Values estimated by a neural network for known or invented materials:

Task: estimate the ML-r²SCAN+rVV10 result for amorphous Ge40Hf28Te32 (remark: a learned potential made the glass).
Answer: avg. bond length 2.678 angstrom